Machine-learning estimates, not calculations

Crystal & Method & Remark & Ideal work of separation [J/m²] \\
\hline
Ti(0001) on top of ReO$_{3}$(110) (rhenium trioxide type) & ML-estimated r2SCAN+rVV10 & this method has passed no lab check, and failed one on pairs that react & 5.16 \\
CuPd(110) on CaTiO3(100) (orthorhombic perovskite structure) & ML-estimated r2SCAN+rVV10 & this method failed a lab check: a work of adhesion's change between two substrates & 1.09 \\
Fm-3m HfN(100) on C2/c Ba2ZnO3(001) & ML-estimated r2SCAN+rVV10 & this method failed a lab check: work of separation & 1.62 \\
Ce(111) on NiGe(111) (MnP structure) & ML-estimated r2SCAN+rVV10 & this method has passed no lab check, and failed one on pairs that react & 2.87 \\
TiRu(110)/Rh(110) stack & ML-estimated r2SCAN+rVV10 & - & 5.1 \\
NiSb$_{2}$(010)/tetragonal YSi$_{2}$(101) stack & ML-estimated r2SCAN+rVV10 & - & 1.6 \\
Fd-3m Ge(100) on P4/nmm SrHCl(001) & ML-estimated r2SCAN+rVV10 & - & 0.37 \\
La$_{2}$BiO$_{2}$(101)/RbDyS$_{2}$(0001) stack & ML-estimated r2SCAN+rVV10 & this method failed a lab check: work of separation & 0.64 \\
ZrH$_{2}$(112)/LuS(100) stack & ML-estimated r2SCAN+rVV10 & - & 1.33 \\
P63/mmc PtSb(10-10) on P4/nmm PbClF(001) & ML-estimated r2SCAN+rVV10 & this method failed a lab check: work of separation & 0.28 \\
SnNb$_{2}$O$_{6}$(001)/ZnGeO$_{3}$(0001) stack & ML-estimated r2SCAN+rVV10 & - & 0.79 \\
KErTe$_{2}$(0001)/MgAl$_{2}$Se$_{4}$(0001) stack & ML-estimated r2SCAN+rVV10 & - & 0.17 \\